# Machine-learning estimates for materials that may not exist

monoclinic HfZn$_2$O$_4$ in C2/m was studied in ML-r2SCAN with spin–orbit coupling, where its conduction-electron spin splitting equals 0.0 meV. Within ML-r2SCAN with spin–orbit coupling, C14H32Br2O8Nb2 in P-1 is found to have a conduction-electron spin splitting of 0.0 meV. Sr6Sn2NCl in P21 was studied in ML-r2SCAN with spin–orbit coupling, where its conduction-electron spin splitting equals 0.0 meV. hexagonal potassium phosphide in P6$_3$/mmc was studied in ML-r2SCAN with spin–orbit coupling, where its conduction-electron spin splitting equals 0.0 meV.